Rough figures, taken from calculations and perturbed at random.

At the approximate HSE06 level, the acceptor ionization energy (-1/0) for Cd replacing Al in AlN is about 0.58 eV.
Using approximate HSE06 + SOC, we find that the segregation energy relative to the bulk for P at film void site 2 (neighbors Ni ×1, Si ×6) in a-Ni₀.₅₀Si₀.₅₀/Si contact stack sample #3 is about -0.4 eV.
For reference, the approximate r2SCAN+rVV10 with HSE06 band edges conduction band offset (top layer relative to the bottom layer) for the MgAl₂Se₄/HfNI vdW heterojunction is 0.7 eV.
Approximate PBE0 predicts the complex binding energy (energy cost of separating the pair) for S_{O}× + Liᵢ• ⇌ (S_{O}–Liᵢ)• for S replacing O neighboring Li at an interstitial site in β-Ga₂O₃ to be about 0.17 eV.
The approximate r2SCAN energy change on moving the impurity from the main interface site to the gallium site in the eighth atomic layer of GaAs for substitutional B on the Al or Ga site at the AlAs/GaAs(001) heterointerface (areal density 1.56 × 10¹⁴ cm⁻²) is 0.0 eV.
Approximate PBE0 acceptor ionization energy (-1/0) for N on O's site next to Si on Ge's site in rutile GeO2 (P42/mnm): about 2.89 eV.
Note on a film of monoclinic Nb₂O₅(100) on SiC(110) (F4̄3m): valence band offset (film relative to the substrate) with approximate r2SCAN+rVV10 with HSE06 band edges is about -1.94 eV.
Entry for Al on Hf's site next to interstitial F in monoclinic HfO2 (P21/c) (remark: Al_Hf–F_i(0) can rearrange into a lower defect; Al_Hf–F_i can rearrange into a lower defect): approximate PBE0 (-2/0) level relative to the valence band maximum = about 3.16 eV.
For the complex binding energy (energy cost of separating the pair) for Fermi level at the conduction band minimum of As on Ga's site next to a vacancy of Ga in zinc-blende GaAs (F-43m) (remark: As_Ga–v_Ga can rearrange into a lower defect; v_Ga can rearrange into a lower defect), approximate HSE06 yields about 0.60 eV.
Here the W_sep for orthorhombic BaAu₂P₄(001) on top of perovskite GdScO₃(100) is given by approximate r2SCAN+rVV10 as 0.88 J/m².
We report the approximate r2SCAN E_seg (from bulk Ge) for Ga in place of Ge or Si at the interface of Ge on Si(110) (0.8×10¹⁴ per cm²) as 0.05 eV.
Applied to F replacing O neighboring a Hf vacancy in monoclinic ZrHfO₄ (No. 7, chemically ordered alloy) (remark: F_O–v_Hf can rearrange into a lower defect), approximate r2SCAN gives the lowest total energy found for defects 4.45 Å apart minus that of the nearest pair in the -3 charge state as 0.9 eV.
Estimated segregation energy relative to the bulk for an amorphous Ti₀.₅₀Si₀.₅₀ contact on Si (sample 1) with As in place of the Si atom at site 8 in the film (adjacent to 7 Ti and 1 Si) (approximate r2SCAN (VASP, relaxed, k points: 4)): about -0.84 eV.
System: S replacing O neighboring Sn replacing Hf in baddeleyite-type HfO₂ (remark: a level of S_O–Sn_Hf may be missing); functional: approximate HSE06; metastable (+3/+4) level relative to the valence band maximum: 1.85 eV.
